Estimates for ideal, clean interfaces

Q: What does ML-predicted r2SCAN+rVV10 give for Pnma TiSi(110) on R-3 ZnSnF6(01-12) (remark: this method failed a lab check: work of separation)?
A: The work of separation is 0.84 J/m².

Task: estimate the ML-predicted r2SCAN+rVV10 result for La(111) on BaF2(111) (fluorite structure) (remark: this method failed a lab check: a work of adhesion's change between two substrates).
Answer: work of separation 0.7 J/m²

Task: estimate the ML-predicted r2SCAN+rVV10 result for R-3 BaSnF6(11-20) on P42/mnm CoF2(110).
Answer: work of separation 0.85 J/m²

Q: What does ML-predicted r2SCAN+rVV10 give for P-4m2 AlInP2(112) [zincblende (110)] on Pm-3m BaZrO3(110)?
A: The work of separation is 1.52 J/m².